{"compound": "Pd3InGa2 intermetallic", "space_group": "P6/mmm, no. 191", "method": "ML-DFT-r2SCAN", "predicted band gap [eV]": 0.0}
{"compound": "TiIr/H-terminated diamond(111) Schottky contact", "method": "ML-DFT-r2SCAN", "interfacial energy [J m⁻²]": 0.9}
{"compound": "Ho3O2Se2", "space_group": "R-3m, no. 166", "method": "ML-DFT-r2SCAN", "remark": "4f levels left out", "predicted band gap [eV]": 0.0}
{"compound": "lanthanum yttrium vanadium oxide (LaYV2O8)", "space_group": "I-4m2, no. 119", "system": "Mn_V defect", "method": "ML-DFT-HSE06", "remark": "further charges may be stable", "E(0/+1) - E_VBM [eV]": 1.4}
{"compound": "yttrium vanadium molybdenum nitride (YV3MoN3)", "space_group": "Pnma, no. 62", "system": "(101) slab", "method": "ML-DFT-r2SCAN", "workfunction [eV]": 3.2}
{"compound": "amorphous As44Sb17Te35Se4 (at.%)", "method": "ML-r2SCAN+rVV10", "remark": "a learned potential made the glass", "formation energy E_f [eV per atom]": 0.1}
{"compound": "Ta(110) bonded to BeO(10−10)", "method": "ML-r2SCAN+rVV10 with HSE06 band edges", "ΦBn [eV]": 4.9}
{"compound": "OAl3 (114)", "space_group": "I4/mmm, no. 139", "method": "an ML model of the study of adsorption in HSE06+D4 (starting from r2SCAN's structures)", "HSE06-D4 Ead of O [eV]": -1.9}
{"compound": "amorphous Si0.6Al0.21Nb0.19O0.835N0.77", "method": "ML-DFT-r2SCAN", "remark": "a learned potential made the glass", "static relative permittivity": 10}
{"compound": "chromium scandium oxide (Cr2Sc2O9)", "space_group": "Pbcn, no. 60", "system": "V_O (q = 0) defect, O-rich", "method": "ML-DFT-r2SCAN", "E_f [eV]": 2.2}
{"compound": "sodium zinc germanide (Na2ZnGe3)", "space_group": "R-3m, no. 166", "method": "ML-DFT-r2SCAN", "shear modulus [GPa]": 27}
{"compound": "amorphous Sb19Te81 (at.%)", "method": "an ML model of a learned potential", "density [g cm⁻³]": 6.1}